{"compound": "Ag3Mo/amorphous HfO2 interface", "method": "ML-r2SCAN", "remark": "a learned potential made the glass", "unrelaxed work of separation [J/m²]": 0.72}
{"compound": "crystalline Bi3Ni/amorphous HfO2 interface, with 4.5 O/nm² at the interface", "method": "ML-r2SCAN", "remark": "a learned potential made the glass", "unrelaxed work of separation [J/m²]": 1.87}
{"compound": "crystalline ScTa/amorphous Al2O3 interface", "method": "ML-r2SCAN", "remark": "a learned potential made the glass", "unrelaxed work of separation [J/m²]": 4.31}
{"compound": "crystalline NbTi/amorphous HfSiO4 interface, with 7 O/nm² at the interface", "method": "ML-r2SCAN", "remark": "a learned potential made the glass", "unrelaxed work of separation [J/m²]": 1.70}
{"compound": "Mn3Rh/amorphous SiO2 interface", "method": "ML-r2SCAN", "remark": "a learned potential made the glass", "unrelaxed work of separation [J/m²]": 0.95}
{"compound": "Co3Ga/amorphous HfO2 interface", "method": "ML-r2SCAN", "remark": "a learned potential made the glass", "unrelaxed work of separation [J/m²]": 1.30}
{"compound": "Os3Mo/amorphous Al2O3 interface", "method": "ML-r2SCAN", "remark": "a learned potential made the glass", "unrelaxed work of separation [J/m²]": 2.03}
{"compound": "largely disordered FeBa/amorphous Al2O3 interface", "method": "ML-r2SCAN", "remark": "a learned potential made the glass", "unrelaxed work of separation [J/m²]": 2.52}
{"compound": "MoSr/amorphous HfO2 interface", "method": "ML-r2SCAN", "remark": "a learned potential made the glass", "unrelaxed work of separation [J/m²]": 2.50}
{"compound": "Re3Ru/amorphous Al2O3 interface", "method": "ML-r2SCAN", "remark": "a learned potential made the glass", "unrelaxed work of separation [J/m²]": 1.93}
{"compound": "crystalline CdZr/amorphous Al2O3 interface, with 4.5 O/nm² at the interface", "method": "ML-r2SCAN", "remark": "a learned potential made the glass", "unrelaxed work of separation [J/m²]": 2.90}
{"compound": "crystalline Zr3Pd/amorphous HfO2 interface", "method": "ML-r2SCAN", "remark": "a learned potential made the glass", "unrelaxed work of separation [J/m²]": 3.79}
{"compound": "AlSi/amorphous SiO2 interface", "method": "ML-r2SCAN", "remark": "a learned potential made the glass", "unrelaxed work of separation [J/m²]": 1.12}
{"compound": "crystalline Cu3Ni/amorphous ZrO2 interface, with 4.5 O/nm² at the interface", "method": "ML-r2SCAN", "remark": "a learned potential made the glass", "unrelaxed work of separation [J/m²]": 2.48}
{"compound": "BaCr/amorphous Al2O3 interface, with 7 O/nm² at the interface", "method": "ML-r2SCAN", "remark": "a learned potential made the glass", "unrelaxed work of separation [J/m²]": 2.11}
{"compound": "crystalline Ti3WN4 on amorphous Al2O3 with 7 O/nm² between them", "method": "ML-r2SCAN", "remark": "a learned potential made the glass", "unrelaxed work of separation [J/m²]": 3.84}
{"compound": "largely disordered PbV/amorphous HfO2 interface, with 7 O/nm² at the interface", "method": "ML-r2SCAN", "remark": "a learned potential made the glass", "unrelaxed work of separation [J/m²]": 2.51}
{"compound": "largely disordered Cd3Ir/amorphous Al2O3 interface", "method": "ML-r2SCAN", "remark": "a learned potential made the glass", "unrelaxed work of separation [J/m²]": 1.03}
{"compound": "Tl3In/amorphous ZrO2 interface", "method": "ML-r2SCAN", "remark": "a learned potential made the glass", "unrelaxed work of separation [J/m²]": 0.33}
{"compound": "La3Cd on amorphous Al2O3 with 7 O/nm² between them", "method": "ML-r2SCAN", "remark": "a learned potential made the glass", "unrelaxed work of separation [J/m²]": 2.90}
{"compound": "IrNi on amorphous HfO2", "method": "ML-r2SCAN", "remark": "a learned potential made the glass", "unrelaxed work of separation [J/m²]": 2.08}
{"compound": "Au3Mg/amorphous ZrO2 interface", "method": "ML-r2SCAN", "remark": "a learned potential made the glass", "unrelaxed work of separation [J/m²]": 1.50}
{"compound": "RuSc/amorphous SiO2 interface", "method": "ML-r2SCAN", "remark": "a learned potential made the glass", "unrelaxed work of separation [J/m²]": 2.63}
{"compound": "Cd3Fe/amorphous Al2O3 interface", "method": "ML-r2SCAN", "remark": "a learned potential made the glass", "unrelaxed work of separation [J/m²]": 0.52}